formula & space group & system & theory & remark & result \\
\hline
Mg$_{15}$CdC$_{8}$ & F$\bar{4}$3m & - & ML-HSE06 & - & estimated band gap 1.2 eV \\
WSe$_{2}$(0001) [P6$_{3}$/mmc]/Cu$_{2}$MgSiSe$_{4}$(110) [Pmn2$_{1}$] interface & - & - & ML-r2SCAN+rVV10 with HSE06 band edges & - & VBO (WSe$_{2}$ relative to Cu$_{2}$MgSiSe$_{4}$) 0.2 eV \\
ZnGa$_{2}$O$_{4}$ & Fd$\bar{3}$m & Cl$_{O}$ defect & ML-HSE06 & further charges may be stable & (+/0) level relative to the valence band maximum 4.4 eV \\
S in Pd at 400 K & - & - & ML-r2SCAN & - & grain-boundary segregation free energy ΔG$_{seg}$ -1.2 eV \\
CdGeTeAu$_{2}$S$_{3}$ & C2/c & - & ML-r2SCAN & - & estimated band gap 1.2 eV \\
SmHf$_{8}$Al$_{2}$N$_{11}$ & I4/mmm & - & ML-r2SCAN & 4f levels left out & estimated band gap 0.0 eV \\
Cs2In4O7 & P-31m & - & ML-HSE06 & - & estimated band gap 3.0 eV \\
Ag(111) on LiNbO3(11−20) (lithium niobate structure) & - & - & ML-r2SCAN+rVV10 with HSE06 band edges & - & electron injection barrier 0.8 eV \\
HgCdS2 & Pmc21 & (110) surface, from the bulk band edges & ML-r2SCAN & - & ionization potential (IP) 5.9 eV \\
GaAsSb (Sb content 87.5%)/AlGaSb (Al content 37.5%) interface grown on GaSb(001) & - & - & ML-HSE06 + SOC & this method failed a lab check & CBO (Al$_{0.375}$Ga$_{0.625}$Sb relative to GaAs$_{0.125}$Sb$_{0.875}$) 0.5 eV \\
amorphous W44Ta39Hf17 oxide & - & - & ML-r2SCAN+rVV10 & a learned potential made the glass & ΔE$_{f}$ -2.7 eV per atom \\
(010)-oriented SrSb$_{2}$Te$_{4}$ surface & P2$_{1}$/c & - & ML-r2SCAN & - & surface energy 0.2 J m⁻² \\
BaAl$_{4}$O$_{7}$ & Pmn2$_{1}$ & Co$_{Al}$ defect, growth conditions giving the lowest defect formation energy & ML-r2SCAN with HSE06 band edges & further charges may be stable & defect formation energy E^f for a mid-gap Fermi level 0.7 eV \\
Th$_{6}$AgSi$_{2}$S$_{14}$ & P1 & - & ML-r2SCAN & - & CBM effective mass 2.4 m_0 \\
CsPdSe & C2/m & Va$_{Se}^{0}$ defect, Se-rich & ML-r2SCAN & - & ΔE$_{f}$ 3.0 eV \\
Y$_{2}$PtSe & Cmcm & - & ML-r2SCAN & - & estimated band gap 0.0 eV \\